Estimates, from a fitted model

For each compound: ML-estimated modulus of elasticity [GPa]; ML-estimated isotropic shear modulus [GPa]; ML-estimated melting temperature T_m [K]; ML-estimated thermal conductivity [W/m·K]; ML-estimated Debye θ [K]
Hf0.73Mo0.27C | 454 192 3400 18.1 591
Dy₃Nb₀.₇Ta₀.₃O₇ | 200 80 2300 1.00 429
Ta₀.₁Ti₀.₉C₀.₉₁ | 468 197 3200 34.7 839
Ga₀.₀₆Cu₂Ge₀.₉₄Se₃ | 56 21.9 990 1.59 240
Zr0.38Nb0.62Fe2 | 220 83 1800 12.9 433
Hf₀.₈₅Sc₀.₁₅C₀.₉₈ | 419 180 3700 27.7 565
cubic Ta₀.₉₂V₀.₀₈ (Im3̄m, #229) | 182 69 3000 39.7 255
ZnBMo | 302 119 1800 30.2 523
CrCu | 175 69 1500 53 426
NiCu₂C | 157 60 1200 26.5 366
CuH₆Pb₀.₂BrN₁.₈ | 24.6 9.5 550 1.09 245
Mn₂.₆Ge₀.₁Ga₀.₉ | 158 62 1300 7.4 381
CuVNbTaHfN₅ | 335 135 2100 5.7 506
Pnma NaCoAsO4 | 85 34.1 1300 2.71 407
Al₂.₆Pt₁.₄ | 119 44.7 1800 89 297
Cr₄SrSb₁₂ | 90 36.3 1100 1.55 241
Ti₂Al₀.₉₉C₀.₀₁N | 281 116 2400 31.7 734
C2/m V4Cl5 | 43.0 16.6 980 2.22 250
cubic C₀.₉₄Mo₀.₈₄Ti₀.₁₆ (Fm3̄m, #225) | 513 211 2700 28.7 761
Ti₃.₈₇Ta₁.₁₃GaC₄ | 330 138 2600 21.9 599
Ti₀.₆₆Ta₀.₃₃V₀.₀₁Sn₀.₈C₀.₂ | 173 68 1800 11.5 303
Ir₂BiCa₃O₉ | 139 51 1600 2.28 366
MoN₂ | 459 186 1900 56 745
Nb₀.₂₃Cr₀.₇₇C | 400 165 2500 22.3 770
BeSb | 125 53 1200 14.8 361
ordered PtTi₀.₇Zr₀.₃ | 140 51 2000 11.4 250
Ti0.96Ni0.04B1.97 | 562 252 3300 89 1185
ordered Hf₀.₅Zr₀.₅Si₀.₂₅Ge₀.₇₅ | 208 83 2200 14.0 376
Ti₀.₁₂Nb₀.₈₈C | 497 210 3400 37.3 804
GeCW | 447 201 2200 36.8 552
Sn₆Ag₆Gd | 70 25.2 870 17.1 195
CoTeP | 224 94 1400 9.9 441